# Neural-network predictions for possibly hypothetical materials (not first-principles results)

Sr(111) on Ta3N5(011) (pseudobrookite structure) / ML-r²SCAN+rVV10 with HSE06 band edges / E_c − E_F at the interface 0.0 eV
(118) GaAu3Pt2Pd4 surface (I4/mmm, #139) / ML-r²SCAN+rVV10 / surface energy γ 1.8 J m-2
(113) In2Pd2Zr surface (Pnma, #62) / ML-r²SCAN / work function Φ 4.3 eV
interface between Rh2P and α-Ga2O3(0001) / ML-r²SCAN with HSE06 band edges (remark: this method failed a lab check) / E_c − E_F at the interface 1.7 eV
amorphous Al80Ti20 oxynitride with 35% N / ML-r²SCAN+rVV10 (remark: a learned potential made the glass) / Young's modulus 177 GPa
(100) Pt3NiO4 surface (Pm-3n, #223) / ML-r²SCAN / DFT-r2SCAN adsorption energy of atomic hydrogen -0.9 eV
BeSr2H2F4 (I-42m, #121) / ML-TASK / predicted band-gap energy 6.8 eV
amorphous B37Zn35Fe28 oxynitride with 5% N / ML-r²SCAN+rVV10 (remark: a learned potential made the glass) / energy of formation from the elements -2.0 eV atom⁻¹
β-Ga2O3/β-Al0.75In0.5Ga0.75O3 heterostructure on β-Al0.75In0.25GaO3(010) / an ML model of a dielectric-dependent hybrid + SOC (remark: this method failed a lab check) / VBM of the first layer relative to the second layer -0.1 eV
BaGa2SnP4 (P1) / ML-r²SCAN+rVV10 / κ_L (avg., isotopically pure, 300 K, r2SCAN-BTE) 3.0 W m⁻¹ K⁻¹
Bi2ZrSr (R-3m, #166) / ML-r²SCAN+rVV10 / modulus of rigidity 30 GPa
(0001) Ti8ScC6N3 surface (P6/mmm, #191) / ML-r²SCAN / work function Φ 3.0 eV